Estimates, from a fitted model

# ML-estimated band gap [electronvolts]; ML-estimated elastic modulus E [GPa]; ML-estimated ΔH_f [eV/atom]
MnAg2GeSe4 = 1.53, 39.7, -0.39
BeSnAs₂ = 1.20, 103, -0.19
Ag0.8Cs0.2EuAs4O12 = 3.02, 76, -1.7
GdH₂BrO₅ = 4.95, 59, -1.4
DyTlS₂ = 2.01, 68, -1.7
La₀.₇₇Yb₀.₂₃VO₄ = 3.27, 120, -3.2
CsZnGaTe3 (space group Cm) = 1.74, 27.2, -0.76
LaPrSe₂O = 1.97, 88, -2.8
GeS0.2Se0.8 = 1.25, 48.4, -0.29
Sn₂SbS₁.₈₇Se₀.₁₃I₃ = 1.60, 24.5, -0.40
Fe₂BAs₃O₁₂ = 3.07, 97, -1.7
AlHgCl₄ = 4.21, 15.8, -1.4
Eu₀.₀₁Sc₀.₉₉PO₄ = 7.06, 211, -3.3
SrMgSiSe₄ (space group Ama2) = 3.25, 50.0, -1.4
Ta2Pd0.98Pt0.02S6 = 0.79, 66, -0.9
CuIn₀.₃₅Al₀.₆₅Se₂ (space group I-42d) = 1.84, 69, -0.68
Zn(BiTe2)2 (space group R-3m) = 0.37, 46.0, -0.28
Ca0.73Mn0.27Cu2S2 = 2.00, 89, -1.0
La₂Zr₂O₄.₉S₀.₁Se₂ = 2.38, 137, -3.3
Nd₂Si₃N₆ = 3.80, 236, -1.5
RbLu₀.₈Gd₀.₂O₂ (space group R-3m) = 5.17, 131, -3.0
Cu₂.₀₉Zn₁.₀₆Ge₀.₉₅S₁.₆Se₂.₄ = 1.75, 80, -0.50
In4Re3O12 = 0.77, 211, -1.7
KEuSi₀.₈₅Ge₀.₁₅S₄ = 1.74, 36.3, -1.5
FeTa2PO5 = 1.18, 197, -2.4
NaZnO = 2.32, 64, -1.4
CsPbBr₂.₄₉Cl₀.₅₁ = 2.47, 19.8, -1.5
CuGa₀.₈₁In₀.₁₉S₂ = 2.19, 89, -0.71
In₈S₂.₂₇Te₁₂.₇₃ = 1.08, 33.5, -0.37
Sr₅(Bi₇O₁₃)₂ = 2.80, 64, -1.7
CrCuO₃ = 0.54, 176, -1.5
B₇Sb₃As₄ = 1.53, 242, -0.01